Calculated results with some random noise added

Calculations on O on N's site next to a vacancy of Si in β-Si3N4 in P63/m with approximate HSE06 (remark: the host may rearrange around O_N–v_Si(0); O_N–v_Si can rearrange into a lower defect; the host may rearrange around O_N(0); v_Si can rearrange into a lower defect) yield a complex binding energy for neutral defects (isolated defects minus complex) of 5.67 eV.

With approximate HSE06, we obtain for a magnesium dopant on a titanium site adjacent to a magnesium dopant on a titanium site in antiferrodistortive STO (remark: sensitive to the host's soft mode; the perfect host can distort, which the reference lacks; the host may rearrange around Mg_Ti–Mg_Ti(0); the host may rearrange around Mg_Ti(0)) a complex binding energy for neutral defects (isolated defects minus complex) of -0.27 eV.